# Properties predicted by machine learning

When AgLaCa2Ge2F14 (space group I4/mmm) (temp. 300 K) is calculated with ML-r2SCAN, the κ_lat without phonon-isotope scattering is 1.32 W m⁻¹ K⁻¹.
When ordered Ge0.5Si3.5As3 (space group C2/m) (temp. 300 K) is calculated with ML-r2SCAN, the κ_lat without phonon-isotope scattering is 27.5 W m⁻¹ K⁻¹.
We ran ML-r2SCAN on Mn2TiO4 (space group P4322) and found that its r2SCAN-BTE orientationally averaged lattice thermal conductivity at 300 K in the isotopically pure limit is 6.7 W m⁻¹ K⁻¹.
We ran ML-r2SCAN+U on Mo6FeNa9O24 (space group R-3) (temp. 300 K) and found that its κ_lat without phonon-isotope scattering is 1.07 W m⁻¹ K⁻¹.
When SrCaSiO4 (space group Pnma) (temperature: 300) is calculated with ML-r2SCAN, the r2SCAN-BTE orientationally averaged lattice thermal conductivity at 300 K in the isotopically pure limit is 5.2 W m⁻¹ K⁻¹.
When Al4Mn3B2Te3O18 (space group P-1) (temp. 300 K) is calculated with ML-r2SCAN+U, the κ_lat without phonon-isotope scattering is 6.2 W m⁻¹ K⁻¹.
When AgCeSe2 (space group P-1) is calculated with ML-r2SCAN, the r2SCAN-BTE orientationally averaged lattice thermal conductivity at 300 K in the isotopically pure limit is 0.80 W m⁻¹ K⁻¹.
We ran ML-r2SCAN+rVV10 on MgGeAsP (space group Cc) (temperature: 300) and found that its r2SCAN-BTE orientationally averaged lattice thermal conductivity at 300 K in the isotopically pure limit is 15.9 W m⁻¹ K⁻¹.
When La2BiBMo2O12 (space group P21/c) (temp. 300 K) is calculated with ML-r2SCAN, the κ_lat without phonon-isotope scattering is 1.16 W m⁻¹ K⁻¹.
When lanthanum yttrium oxide (LaYO3) (space group C2) (temperature: 300) is calculated with ML-r2SCAN, the r2SCAN-BTE orientationally averaged lattice thermal conductivity at 300 K in the isotopically pure limit is 6.5 W m⁻¹ K⁻¹.
We ran ML-r2SCAN on Mg3Al2P4 (space group P-42m) (temperature: 300) and found that its r2SCAN-BTE orientationally averaged lattice thermal conductivity at 300 K in the isotopically pure limit is 6.2 W m⁻¹ K⁻¹.
We ran ML-r2SCAN+rVV10 on Hg2SiS4 (space group P63) and found that its r2SCAN-BTE orientationally averaged lattice thermal conductivity at 300 K in the isotopically pure limit is 0.67 W m⁻¹ K⁻¹.
When ordered Cd0.5Zn0.5Se (space group P-4m2) is calculated with ML-r2SCAN+rVV10, the r2SCAN-BTE orientationally averaged lattice thermal conductivity at 300 K in the isotopically pure limit is 7.0 W m⁻¹ K⁻¹.
We ran ML-r2SCAN+rVV10 on Mg2Re2H14C12O13 (space group R-3) (temperature: 300) and found that its r2SCAN-BTE orientationally averaged lattice thermal conductivity at 300 K in the isotopically pure limit is 1.31 W m⁻¹ K⁻¹.
We ran ML-r2SCAN on Pt3Ca2O8 (space group R-3m) (temp. 300 K) and found that its κ_lat without phonon-isotope scattering is 27.8 W m⁻¹ K⁻¹.
When Ta8La7AcN24 (space group C2/c) is calculated with ML-r2SCAN+rVV10, the r2SCAN-BTE orientationally averaged lattice thermal conductivity at 300 K in the isotopically pure limit is 4.4 W m⁻¹ K⁻¹.
When Au3Bi3Mn2SeS4 (space group Pna21) (temp. 300 K) is calculated with ML-r2SCAN+rVV10, the κ_lat without phonon-isotope scattering is 0.68 W m⁻¹ K⁻¹.
We ran ML-r2SCAN+rVV10 on ZnSrCl4 (space group I41/a) (temp. 300 K) and found that its κ_lat without phonon-isotope scattering is 1.43 W m⁻¹ K⁻¹.
When UYSr2S6 (space group P21/c) (temp. 300 K) is calculated with ML-r2SCAN, the κ_lat without phonon-isotope scattering is 1.99 W m⁻¹ K⁻¹.
We ran ML-r2SCAN+rVV10 on B3Sb4AsSe12 (space group P21/m) (temp. 300 K) and found that its κ_lat without phonon-isotope scattering is 0.78 W m⁻¹ K⁻¹.
We ran ML-r2SCAN on Al3Si2P3 (space group R3m) (at 300 K) and found that its κ_lat without phonon-isotope scattering is 64 W m⁻¹ K⁻¹.
We ran ML-r2SCAN+rVV10 on YAlSe3 (space group R3m) (at 300 K) and found that its κ_lat without phonon-isotope scattering is 9.0 W m⁻¹ K⁻¹.
We ran ML-r2SCAN+rVV10 on Sr3B2S6 (space group C2/c) and found that its r2SCAN-BTE orientationally averaged lattice thermal conductivity at 300 K in the isotopically pure limit is 1.77 W m⁻¹ K⁻¹.
When YKO2 (space group R-3m) is calculated with ML-r2SCAN, the r2SCAN-BTE orientationally averaged lattice thermal conductivity at 300 K in the isotopically pure limit is 9.2 W m⁻¹ K⁻¹.